compound & method & remark & result \\
\hline
GaAsSb (Sb content 68.75%)–MgSSe (Se content 6.25%) heterointerface (substrate: InP(001)) & ML-HSE06 + spin-orbit coupling & this method failed a lab check & electron barrier from GaAs0.3125Sb0.6875 into MgS0.9375Se0.0625 0.52 eV \\
InAsSb (Sb content 25%)–InP heterointerface (substrate: GaSb(001)) & ML-HSE06 + spin-orbit coupling & this method failed a lab check & electron barrier from InAs0.75Sb0.25 into InP 0.40 eV \\